# A fitted model's guesses for materials that may not exist (not first-principles results)

[ML-r2SCAN] La15Ni9Ru5Pt6 in P3m1: modulus of elasticity in shear = 24 GPa